crystalline SbIr on amorphous HfO2 was studied in ML-DFT (r2SCAN) (remark: a learned potential made the glass; this method failed a lab check), where its effective workfunction Φ_eff equals 4.8 eV.

Within ML-DFT (r2SCAN), the crystalline Mo3WN4–a-ZrO2 interface, with 4.5 O/nm² at the interface (remark: a learned potential made the glass; this method failed a lab check) is found to have an effective workfunction Φ_eff of 4.8 eV.

Within ML-DFT (r2SCAN), the Nb3Sb–a-HfO2 interface, with 7 O/nm² at the interface (remark: a learned potential made the glass; this method failed a lab check) is found to have an effective workfunction Φ_eff of 4.3 eV.

Within ML-DFT (r2SCAN), the crystalline RuTa–a-ZrO2 interface, with 4.5 O/nm² at the interface (remark: a learned potential made the glass; this method failed a lab check) is found to have an effective workfunction Φ_eff of 4.2 eV.

Within ML-DFT (r2SCAN), the largely disordered BeOs–a-Al2O3 interface (remark: a learned potential made the glass; this method failed a lab check) is found to have an effective workfunction Φ_eff of 4.5 eV.

Within ML-DFT (r2SCAN), AgZr on amorphous HfO2 (remark: a learned potential made the glass; this method failed a lab check) is found to have an effective workfunction Φ_eff of 3.6 eV.

Within ML-DFT (r2SCAN), the largely disordered Lu–a-HfO2 interface (remark: a learned potential made the glass; this method failed a lab check) is found to have an effective workfunction Φ_eff of 3.4 eV.

Within ML-DFT (r2SCAN), the crystalline Nb3RhN4–a-Al2O3 interface, with 4.5 O/nm² at the interface (remark: a learned potential made the glass; this method failed a lab check) is found to have an effective workfunction Φ_eff of 5.4 eV.

Within ML-DFT (r2SCAN), the crystalline LaW–a-HfO2 interface (remark: a learned potential made the glass; this method failed a lab check) is found to have an effective workfunction Φ_eff of 3.3 eV.

Within ML-DFT (r2SCAN), the Be3Mo–a-HfO2 interface (remark: a learned potential made the glass; this method failed a lab check) is found to have an effective workfunction Φ_eff of 3.7 eV.

Within ML-DFT (r2SCAN), W3Rh on amorphous SiO2 (remark: a learned potential made the glass; this method failed a lab check) is found to have an effective workfunction Φ_eff of 4.3 eV.

Within ML-DFT (r2SCAN), the PtRe–a-ZrO2 interface, with 7 O/nm² at the interface (remark: a learned potential made the glass; this method failed a lab check) is found to have an effective workfunction Φ_eff of 5.6 eV.

Within ML-DFT (r2SCAN), crystalline Hf3AlN4 on amorphous Al2O3 (remark: a learned potential made the glass; this method failed a lab check) is found to have an effective workfunction Φ_eff of 4.5 eV.

Within ML-DFT (r2SCAN), TiSc on amorphous ZrO2 (remark: a learned potential made the glass; this method failed a lab check) is found to have an effective workfunction Φ_eff of 3.6 eV.

Within ML-DFT (r2SCAN), the Ba3Al–a-HfSiO4 interface, with 4.5 O/nm² at the interface (remark: a learned potential made the glass; this method failed a lab check) is found to have an effective workfunction Φ_eff of 3.6 eV.

Within ML-DFT (r2SCAN), the Au3Pt–a-SiO2 interface (remark: a learned potential made the glass; this method failed a lab check) is found to have an effective workfunction Φ_eff of 5.0 eV.

the MoPd–a-HfSiO4 interface, with 7 O/nm² at the interface was studied in ML-DFT (r2SCAN) (remark: a learned potential made the glass; this method failed a lab check), where its effective workfunction Φ_eff equals 5.7 eV.

ReGa on amorphous ZrO2 was studied in ML-DFT (r2SCAN) (remark: a learned potential made the glass; this method failed a lab check), where its effective workfunction Φ_eff equals 4.0 eV.

Within ML-DFT (r2SCAN), the Hf3Si–a-HfSiO4 interface (remark: a learned potential made the glass; this method failed a lab check) is found to have an effective workfunction Φ_eff of 3.9 eV.

Within ML-DFT (r2SCAN), the CaMg–a-Al2O3 interface (remark: a learned potential made the glass; this method failed a lab check) is found to have an effective workfunction Φ_eff of 3.3 eV.

Within ML-DFT (r2SCAN), the Al3V–a-HfO2 interface (remark: a learned potential made the glass; this method failed a lab check) is found to have an effective workfunction Φ_eff of 3.5 eV.

Within ML-DFT (r2SCAN), the PdSc–a-SiO2 interface (remark: a learned potential made the glass; this method failed a lab check) is found to have an effective workfunction Φ_eff of 3.5 eV.

the largely disordered Hf3Pt–a-HfSiO4 interface was studied in ML-DFT (r2SCAN) (remark: a learned potential made the glass; this method failed a lab check), where its effective workfunction Φ_eff equals 3.9 eV.

Within ML-DFT (r2SCAN), the largely disordered AuRu–a-Al2O3 interface, with 7 O/nm² at the interface (remark: a learned potential made the glass; this method failed a lab check) is found to have an effective workfunction Φ_eff of 6.4 eV.

Within ML-DFT (r2SCAN), the Ir3Sr–a-SiO2 interface (remark: a learned potential made the glass; this method failed a lab check) is found to have an effective workfunction Φ_eff of 3.1 eV.

the V3Pt–a-SiO2 interface was studied in ML-DFT (r2SCAN) (remark: a learned potential made the glass; this method failed a lab check), where its effective workfunction Φ_eff equals 4.2 eV.

Zr3Mn on amorphous Al2O3 with 7 O/nm² between them was studied in ML-DFT (r2SCAN) (remark: a learned potential made the glass; this method failed a lab check), where its effective workfunction Φ_eff equals 3.5 eV.

Within ML-DFT (r2SCAN), the largely disordered Y3Mo–a-Al2O3 interface, with 4.5 O/nm² at the interface (remark: a learned potential made the glass; this method failed a lab check) is found to have an effective workfunction Φ_eff of 3.2 eV.

Within ML-DFT (r2SCAN), the Pd3Ni–a-ZrO2 interface (remark: a learned potential made the glass; this method failed a lab check) is found to have an effective workfunction Φ_eff of 4.8 eV.

crystalline Mo3AlC4 on amorphous SiO2 was studied in ML-DFT (r2SCAN) (remark: a learned potential made the glass; this method failed a lab check), where its effective workfunction Φ_eff equals 4.0 eV.

Within ML-DFT (r2SCAN), the Pt3W–a-HfO2 interface, with 2 O/nm² at the interface (remark: a learned potential made the glass; this method failed a lab check) is found to have an effective workfunction Φ_eff of 4.9 eV.

the largely disordered Cr3Hf–a-HfO2 interface, with 7 O/nm² at the interface was studied in ML-DFT (r2SCAN) (remark: a learned potential made the glass; this method failed a lab check), where its effective workfunction Φ_eff equals 3.9 eV.